In place of calculations or measurements, all entries below give a machine-learned model's estimate of what the named method would yield. Some random noise has been added.

Going by surrogate DFT (r2SCAN), the segregation energy per atom (most stable interface position minus a position inside the semiconductor) for substitutional Zn at an interface site in the HfGe₂/Si (110) stack (remark: an idealized interface) should be about -1.5 eV.
The segregation energy (negative when the best interface site is more stable than a site inside the semiconductor) that surrogate DFT (r2SCAN) assigns to substitutional As on the Si site placed at the Ni₃Ge-on-Si (100) interface (remark: an idealized interface) is about -0.6 eV.
The surrogate hybrid DFT (HSE06) functional places the complex binding energy (positive = bound) for neutral defects for a complex of a Sb atom occupying a Zn lattice site and a native O interstitial (Sb<sub>Zn</sub>–O<sub>i</sub>) in ZnO at 3.0 eV.
For the Ca_Ge–Re_Ge center in α-Ge, the binding energy (positive if they attract) (between neutral defects) expected from surrogate hybrid DFT (HSE06) is 1.75 eV.
Estimated segregation energy (negative when the best interface site is more stable than a site inside the semiconductor) for a single Au interstitial where Ti₅Si₃ meets Ge (110) (remark: an idealized interface) (surrogate DFT (r2SCAN)): about -3.3 eV.
Checked the surrogate DFT (r2SCAN) minimum segregation energy (interface minus semiconductor interior, at the most favourable site) for the H interstitial sitting between the ZrC film and the SiGe (100) surface (remark: an idealized interface) and got -1.2 eV.
Checked the surrogate hybrid DFT (HSE06) neutral-state binding energy for Ru on the W sublattice and one N atom in place of a host Se atom on neighbouring sites in 1L WSe₂ and got about 0.4 eV.
We consider a film of Sc (0001) on CrB-structured VB (101) with 3.0 atoms of B per square nanometre at the interface (remark: this method has passed no lab check, and failed one on pairs that react), for which the surrogate r2SCAN+rVV10 relaxed adhesion energy (work per area to split the interface, minimized over which surface keeps the impurity) is 4.37 J/m².
The short answer is that the surrogate hybrid DFT (HSE06) defect-defect binding energy for 1L WSe₂ containing the Te_Se substitutional defect and the Au adatom as nearest neighbours (remark: all defects neutral) is 0.4 eV.
